{"compound": "Ba3 Hf8 O24 Sr5", "space_group": "P4/mmm", "method": "ML-r2SCAN", "r2SCAN-calculated gap in the absence of spin-orbit effects [eV]": 4.18}